{"formula": "SiGe (Ge content 62.5%)/Si₀.₄₆₈₇₅Ge₀.₅Sn₀.₀₃₁₂₅ grown on Si₀.₂₅Ge₀.₇₅(001)", "xc": "ML-HSE06+SOC", "remark": "this method failed a lab check", "conduction band offset (Si₀.₄₆₈₇₅Ge₀.₅Sn₀.₀₃₁₂₅ relative to Si₀.₃₇₅Ge₀.₆₂₅) [eV]": -0.05}
{"formula": "amorphous Ta₂O₅-Bi₂O₃ (molar ratio 68:32)", "xc": "ML-r2SCAN+rVV10", "remark": "a learned potential made the glass", "formation energy per atom [eV/atom]": -2.62}
{"formula": "O-terminated PtCoO₂(011̄1)–Bi(0001) interface", "xc": "ML-r2SCAN+rVV10", "remark": "this method failed a lab check", "ideal work of separation (W_sep) [J/m2]": 1.10}
{"formula": "PaYbO₄", "sg": "I4₁/amd, no. 141", "xc": "ML-DFT-r2SCAN", "compression modulus [GPa]": 209}
{"formula": "Hg2ZnSe2S", "sg": "Cmc21", "case": "S on Se's site", "xc": "ML-r2SCAN with HSE06 band edges", "remark": "further charges may be stable", "E(+1/0) - E_VBM [eV]": 0.01}
{"formula": "amorphous MgO-TiO₂-SiO₂ (molar ratio 46:39:15)", "xc": "ML-DFT-HSE06", "remark": "a learned potential made the glass", "estimated band gap including tail states [eV]": 4.38}
{"formula": "NaCeCsSe₃", "sg": "Cmmm, no. 65", "xc": "ML-r2SCAN+rVV10", "estimated band gap [eV]": 1.02}
{"formula": "Co₂Na₇RbO₆", "sg": "C2/m, no. 12", "xc": "ML-DFT-r2SCAN", "low-frequency dielectric constant": 10.1}